Surrogate-model predictions

Formula & Method & Remark & Work of separation [J/m²] \\
\hline
Pb(111) on YVO4(100) (zircon structure) & ML-predicted r²SCAN+rVV10 & this method failed a lab check: a work of adhesion's change between two substrates & 0.44 \\
IrO$_{2}$(110) covered by Re(10-10) & ML-predicted r²SCAN+rVV10 & - & 3.59 \\
Fm-3m Rh2P(110) on P-6m2 ZrTe(11-20) & ML-predicted r²SCAN+rVV10 & - & 2.29 \\
InP(110) covered by MgB$_{7}$(010) & ML-predicted r²SCAN+rVV10 & - & 2.66 \\